Estimated by a model fitted to DFT

At the surrogate HSE06 level, As occupying one B site directly beside a single Mo atom replacing B in cubic BAs (F-43m) (remark: shallow levels aren't counted) shows a ε(+1/0) − E_V of 1.32 eV.
At the surrogate HSE06 level, the Ta_Hf-K_i pair in HfZrO4 (Pc) (an ordered alloy) (remark: shallow levels aren't counted) shows a (0/-2) level measured from the valence band maximum of 4.87 eV.
At the estimated HSE06 level, interstitial C next to interstitial Co in 2H-MoS2 shows a binding energy (positive if they attract) (Fermi level at mid-gap) of 0.57 eV.
At the estimated HSE06 level, N substituting for O paired with Sc on the Zn site in wurtzite ZnO (P63mc) shows a binding energy (positive if they attract) (N_O(0) + Sc_Zn(+1) → N_O–Sc_Zn(+1)) of 0.07 eV.
According to surrogate HSE06, a nearest-neighbor pair of a Sn_Sr substitution and a C atom occupying an O site in tetragonal SrTiO3 (I4/mcm) has a binding energy of the complex formed via C_O(+4) + Sn_Sr(+2) → C_O–Sn_Sr(+6) of 0.87 eV.
At the ML-predicted HSE06 level, Si occupying one Ga site with one B atom in place of a host Ga atom as its nearest neighbour in zinc-blende GaSb (F-43m) shows a binding energy for E_F pinned at the valence band's top of -0.04 eV.
At the ML-estimated HSE06 level, the first-neighbour pair formed by a single Re atom replacing Ga and substitutional Fe on the Ga site in cubic GaP shows a fixed-charge binding energy for Fe_Ga(0) + Re_Ga(+1) → Fe_Ga–Re_Ga(+1) of 0.44 eV.
At the estimated r2SCAN level, Cl hopping via vacancies in CaF2 (Fm-3m) (fluorite-type, on F's site, paired with a vacancy of F, charge +1) shows an activation energy for migration of 1.7 eV.
At the ML-r2SCAN level, the +1 state of the Nb_Mg–V_Mg complex in MgO (rock-salt) shows a migration enthalpy of 3.57 eV.
At the ML-predicted HSE06 level, In occupying one C site immediately neighbouring substitutional Ga on the Si site in 4H-SiC shows a binding energy of the complex formed via Ga_Si(-1) + In_C(0) → Ga_Si–In_C(-1) of 0.23 eV.
According to surrogate HSE06, Si substituting for Ge next to a single Te atom replacing Ge in germanium has a binding energy (positive if they attract) (between neutral defects) of -0.08 eV.
At the ML-predicted HSE06 level, the nearest-neighbour pair of one Mo atom in place of a host Zr atom and Ti occupying one Zr site in monoclinic ZrO2 shows a binding energy with pair and constituents neutral of 0.08 eV.
At the ML-predicted HSE06 level, hafnium on the oxygen site next to an extra, interstitial oxygen atom in polar orthorhombic HfO2 (remark: shallow levels aren't counted) shows a +4/+2 level, VBM-referenced of 2.76 eV.
According to surrogate HSE06, the first-neighbour pair formed by the N vacancy and a single N vacancy in wurtzite GaN (remark: shallow levels aren't counted) has a +1/0 thermodynamic level (from VBM) of 2.48 eV.
According to ML-estimated HSE06, the nearest-neighbour configuration of substitutional Bi on the Si site and the Al-on-Si substitution in diamond cubic Si (Fd-3m) has a binding energy evaluated at the conduction band's bottom of 0.64 eV.
At the ML-r2SCAN level, the interstitial Ru atom in charge state 0 in zinc-blende AlAs shows a migration barrier of 0.99 eV.
According to estimated HSE06, the W-on-Al substitution and W on the Al sublattice on neighbouring sites in wurtzite AlN (P63mc) (remark: shallow levels aren't counted) has a E(+5/+4) − E_VBM of 0.69 eV.
According to estimated HSE06, Fe in interstitial configuration in the +3 charge state in rutile TiO2 has an activation energy for migration of 1.06 eV.
At the ML-estimated HSE06 level, a complex of Fe occupying one Si site and Ga occupying one Si site at nearest-neighbour separation in sinoite (Si2N2O) (remark: shallow levels aren't counted) shows a +1/0 level relative to the VBM of 0.06 eV.
According to ML-HSE06, the C_O-P_Al complex in α-Al2O3 (R-3c) (remark: shallow levels aren't counted) has a position of the 0/-2 level above the VBM of 5.87 eV.
At the estimated HSE06 level, a Li atom occupying a Si site paired with an extra, interstitial K atom in alpha-quartz SiO2 shows a binding energy (attraction positive) for Li_Si(-2) + K_i(+1) → Li_Si–K_i(-1) of 3.29 eV.
According to ML-predicted HSE06, a nearest-neighbor pair of Re substituting for W and Li in place of one W atom in bulk 2H-WSe2 (remark: shallow levels aren't counted) has a E(-2/-3) − E_VBM of 1.29 eV.
According to estimated HSE06, a nearest-neighbor pair of Nb replacing an In atom and As in place of one In atom in bixbyite In2O3 (Ia-3) has a binding energy of the +4 complex of -0.86 eV.
At the estimated HSE06 level, the Zn_Ge-V_O pair in rutile GeO2 (P42/mnm) shows a binding energy (positive if they attract) (between neutral defects) of 5.57 eV.